These calculated values have been blurred a little, so none is exact.

With approximate r²SCAN, the ΔE for impurity transfer (bulk Si → bulk Si0.5Ge0.5) for O as an interstitial at the interface of Si0.5Ge0.5 on Si(001) (1.69×10¹⁴ per cm²) (remark: the alloy is an ordered stand-in) is -0.1 eV.
The approximate HSE prediction for the metastable (0/1+) donor level above the valence band of the H-Nb pair (H_{i}–Nb_{Ti}) in rutile TiO2 (P42/mnm) (remark: sensitive to the host's soft mode) is about 2.69 eV.
Turning to Na as an interstitial at the interface of Si on Si0.75Ge0.25(001) (1.66×10¹⁴ per cm²) (remark: the alloy is an ordered stand-in), the approximate HSE ΔE (interface interstitial minus main interface site) amounts to 0.0 eV.
The approximate HSE result for the complex binding energy for Cd_{In}[1-] + V_{P}[3+] ⇌ (Cd_{In}-V_{P})[2+] (positive if bound) of the vacancy-Cd pair (V_{P}–Cd_{In}) in indium phosphide InP is about 1.15 eV.
Note that the approximate r²SCAN (Ansatz, unrelaxed) segregation energy E_seg from the bulk for substitutional P on Si site 1 (1 Ge and 3 Si neighbors) in layer 4 of the a-Ti0.50(Si,Ge)0.50/Si0.5Ge0.5 interface (sample 4) is about -0.25 eV.
The approximate HSE06+SOC number for the segregation energy E_seg from the bulk of Sn for Ge in plane 3 (site 4, with 4 Si as neighbours) at a contact of amorphous Ni0.50(Si,Ge)0.50 on Si0.5Ge0.5, sample 2 is about 0.07 eV.
For a system consisting of Te(10-10) covered by MgAl2O4(100), the approximate r²SCAN+rVV10 with HSE06 band edges Ec(film) - Ec(substrate) is about 3.97 eV.
In the case of the Li-C pair (Li_{i}–C_{Si}) in Si, the complex binding energy for Fermi energy at the conduction band edge (positive if bound) from approximate HSE is about -0.08 eV.
As for the junction between InP0.25As0.75 and In0.625Ga0.375As0.6875Sb0.3125 on a (001) InAs0.75P0.25 substrate, the Ec(second layer) - Ec(first layer) with approximate HSE06+SOC comes out at 0.06 eV.
